# Estimates from a network trained on simulations

Within ML-r2SCAN and r2SCAN+rVV10, SnLiLa₃S₇ (No. 173) is found to have an electronic polarizability αe of 43.7 Å³ per formula unit.
Within ML-r²SCAN, La5In6 (Immm) is found to have an interband part of Im ε(ω) at a photon energy of 0.75 eV of 41.1.
Within ML-r2SCAN+rVV10, Sr3In5Ga6As4P9 (P-1) (at 300 K) is found to have an ω at 90% κph accumulation of 112 cm-1.
Within ML-r²SCAN, PdGd₂BeO₅ (No. 127) is found to have an estimated dE_g/d ln V of -2.43 eV.